Surrogate-model predictions

We ran ML-estimated HSE06 on Se substituting for N paired with substitutional Ca on the Al site at nearest-neighbour distance in wurtzite AlN in P63mc (remark: shallow levels aren't counted) and found that its +2/0 level, VBM-referenced is 0.98 eV.
When the nearest-neighbour pair of the Fe-on-Ga substitution and Si on the Ga sublattice in β-Ga2O3 is calculated with ML-estimated HSE06 (remark: shallow levels aren't counted), the +1/0 charge-state transition energy above the VBM is 3.34 eV.
We ran estimated HSE06 on substitutional Sn on the Si sublattice beside B substituting for Si in β-Si3N4 in P63/m (remark: shallow levels aren't counted) and found that its ε(-1/-3) referenced to the valence band edge is 4.69 eV.
We ran ML-predicted HSE06 on a complex of substitutional P on the O sublattice and a Zn atom occupying a Ti site in tetragonal SrTiO3 in I4/mcm (remark: shallow levels aren't counted) and found that its +3/+1 thermodynamic level (from VBM) is 2.01 eV.
We ran ML-predicted HSE06 on Mg at a site normally held by Al with the Mg_Al substitutional defect as its nearest neighbour in zinc-blende AlAs (remark: shallow levels aren't counted) and found that its transition level above valence band (-1/-2) is 0.31 eV.
When Sn on Zn's site next to interstitial Cu in wurtzite ZnO is calculated with ML-estimated HSE06 (remark: shallow levels aren't counted), the +4/+3 level, VBM-referenced is 0.11 eV.
When an interstitial N atom in the first coordination shell of Li at an interstitial site in cubic In2O3 is calculated with ML-estimated HSE06 (remark: shallow levels aren't counted), the transition level above valence band (+1/0) is 1.63 eV.
When a Te_O substitution next to interstitial Li in polar orthorhombic HfO2 is calculated with ML-estimated HSE06 (remark: shallow levels aren't counted), the (+5/+3) level measured from the valence band maximum is 1.07 eV.